# Output of a DFT surrogate for real and hypothetical materials (not calculations)

With ML-DD-RSH-CAM, we obtain for a V(Ge) center in triclinic Sn6Ge3O (P-1, No. 2) (remark: further charges may be stable) an ε(0/+) − Ev of 0.10 eV.
Calculations on Ag(111) on LaPO4(010) (monazite structure) with ML-r2SCAN+rVV10 with HSE06 band edges yield an n-type Schottky barrier of 3.60 eV.
Calculations on the (001) surface of Pt10S13 (C2/m) with ML-GGA-PBEsol yield an electron work function of 5.55 eV.
With ML-r2SCAN meta-GGA, we obtain for a (02-21) slab of rhombohedral AuIn2 (R-3m, No. 166) an electron work function of 4.16 eV.
With ML-r2SCAN+rVV10, we obtain for Pb(001) on CoSi(001) (FeSi structure) (remark: this method failed a lab check) a work of interfacial separation per unit area of 1.52 J m-2.
Calculations on a (210) slab of cubic InSb (Pm-3m, No. 221) with ML-r2SCAN meta-GGA yield an electron work function of 4.42 eV.
With ML-r2SCAN meta-GGA, we obtain for a (201) slab of tetragonal Mg4Co2Pd5Sb4 (P-42m, No. 111) a r2SCAN-calculated oxygen adsorption energy ΔE_O of -0.30 eV.
With ML-r2SCAN meta-GGA, we obtain for the (100) surface of TiCoGe (Pnma) a surface energy σ of 2.22 J m-2.